{"compound": "NaCr₃S₅", "space_group": "C2/m", "method": "ML-r²SCAN shifted to the HSE06 gap", "birefringence at 589 nm": 0.28}
{"compound": "CuPtWO₆", "space_group": "P-62m", "method": "ML-r²SCAN shifted to the HSE06 gap", "birefringence at 589 nm": 0.32}
{"compound": "CsHg(CN)2I", "space_group": "Cmcm", "method": "ML-r²SCAN+rVV10 shifted to the HSE06 gap", "birefringence at 589 nm": 0.111}
{"compound": "Li2PoS3", "space_group": "P21/c", "method": "ML-r²SCAN shifted to the HSE06 gap", "birefringence at 589 nm": 0.55}
{"compound": "Ba₂Se₃Sb₄", "space_group": "P2₁/c", "method": "ML-r²SCAN+rVV10 shifted to the HSE06 gap", "birefringence at 589 nm": 0.75}
{"compound": "RbVOBr4", "space_group": "C2", "method": "ML-r²SCAN+rVV10 shifted to the HSE06 gap", "birefringence at 589 nm": 0.90}
{"compound": "BiInCl6", "space_group": "C2", "method": "ML-r²SCAN+rVV10 shifted to the HSE06 gap", "birefringence at 589 nm": 0.061}
{"compound": "C₁₆H₁₈ClAs₃O", "space_group": "P-1", "method": "ML-r²SCAN+rVV10 shifted to the HSE06 gap", "birefringence at 589 nm": 0.209}
{"compound": "BaTeSi2O8", "space_group": "Cmcm", "method": "ML-r²SCAN shifted to the HSE06 gap", "birefringence at 589 nm": 0.045}
{"compound": "NaKLi2Te2", "space_group": "C2", "method": "ML-r²SCAN+rVV10 shifted to the HSE06 gap", "birefringence at 589 nm": 0.0147}
{"compound": "NpSe6Cl3", "space_group": "R-3c", "method": "ML-r²SCAN shifted to the HSE06 gap+SOC", "birefringence at 589 nm": 0.41}
{"compound": "Sn(AsF₆)F", "space_group": "P1", "method": "ML-r²SCAN+rVV10 shifted to the HSE06 gap", "birefringence at 589 nm": 0.050}
{"compound": "RbCdBiBr₆", "space_group": "P312", "method": "ML-r²SCAN+rVV10 shifted to the HSE06 gap", "birefringence at 589 nm": 0.031}
{"compound": "LiGa(NH₂)₄", "space_group": "P2₁/c", "method": "ML-r²SCAN+rVV10 shifted to the HSE06 gap", "birefringence at 589 nm": 0.027}
{"compound": "Ba₃LaLuS₆", "space_group": "R-3c", "method": "ML-r²SCAN+rVV10 shifted to the HSE06 gap", "birefringence at 589 nm": 0.120}
{"compound": "AgMn₂Br₅", "space_group": "C2/c", "method": "ML-r²SCAN+rVV10 shifted to the HSE06 gap", "birefringence at 589 nm": 0.049}
{"compound": "Mn4BTaO8", "space_group": "P21/c", "method": "ML-r²SCAN shifted to the HSE06 gap", "birefringence at 589 nm": 0.046}
{"compound": "Cs2LiTaO4", "space_group": "Cmc21", "method": "ML-r²SCAN shifted to the HSE06 gap", "birefringence at 589 nm": 0.0132}
{"compound": "Np₃Nb₃Ge₂O₁₆", "space_group": "C2", "method": "ML-r²SCAN shifted to the HSE06 gap", "birefringence at 589 nm": 0.26}
{"compound": "C₉H₄Ge₃OTeTl", "space_group": "P2₁/c", "method": "ML-r²SCAN+rVV10 shifted to the HSE06 gap", "birefringence at 589 nm": 0.49}
{"compound": "Pb₂FeAl₂Ge₃O₁₃", "space_group": "P2₁/m", "method": "ML-r²SCAN+U shifted to the HSE06 gap", "birefringence at 589 nm": 0.035}
{"compound": "BaSrFe₄O₇", "space_group": "Cc", "method": "ML-r²SCAN+U shifted to the HSE06 gap", "birefringence at 589 nm": 0.128}
{"compound": "K₆OBr₄", "space_group": "R-3c", "method": "ML-r²SCAN+rVV10 shifted to the HSE06 gap", "birefringence at 589 nm": 0.0051}
{"compound": "Na₅H₁₀S₅I₂Br₃", "space_group": "Cmc2₁", "method": "ML-r²SCAN+rVV10 shifted to the HSE06 gap", "birefringence at 589 nm": 0.059}
{"compound": "Rb₃Tl₂Cl₅", "space_group": "C2/m", "method": "ML-r²SCAN+rVV10 shifted to the HSE06 gap", "birefringence at 589 nm": 0.0164}
{"compound": "BaGdAuO₄", "space_group": "I4mm", "method": "ML-r²SCAN shifted to the HSE06 gap", "birefringence at 589 nm": 0.34}
{"compound": "Ba3In2P4", "space_group": "C2/c", "method": "ML-r²SCAN shifted to the HSE06 gap", "birefringence at 589 nm": 0.28}
{"compound": "LiInSO5", "space_group": "C2/c", "method": "ML-r²SCAN shifted to the HSE06 gap", "birefringence at 589 nm": 0.029}
{"compound": "C₂₁H₂₄O₈Se₂", "space_group": "P1", "method": "ML-r²SCAN+rVV10 shifted to the HSE06 gap", "birefringence at 589 nm": 0.190}
{"compound": "Rb₂MoO₄", "space_group": "Pnma", "method": "ML-r²SCAN+rVV10 shifted to the HSE06 gap", "birefringence at 589 nm": 0.0136}
{"compound": "KCa2As3O10", "space_group": "C2/m", "method": "ML-r²SCAN shifted to the HSE06 gap", "birefringence at 589 nm": 0.028}
{"compound": "Cs₃BaMn₂F₉", "space_group": "P-3m1", "method": "ML-r²SCAN shifted to the HSE06 gap", "birefringence at 589 nm": 0.0019}